Estimated by a model fitted to DFT

hexagonal Pd2Ge(10-10) deposited on tetragonal CuBSe2(101); ML-predicted r2SCAN+rVV10 (remark: this method failed a lab check: work of separation); interface separation energy 1.64 J/m2
L12 TmIn3(111) deposited on hexagonal AuSn(0001); ML-predicted r2SCAN+rVV10; interface separation energy 2 J/m2